Properties predicted by machine learning.

Formula & Symmetry & Case & Functional & Result \\
\hline
Cd2SiO4 & Cmmm & temperature: 300 & ML-r2SCAN+rVV10 & mean lattice thermal conductivity with one isotope of each element at 300 K by the Boltzmann equation in r2SCAN 7.0 W/(m K) \\
Y3Ga3Ir2O12 & Ia-3d & - & ML-DFT (r2SCAN) & bulk modulus 182 GPa \\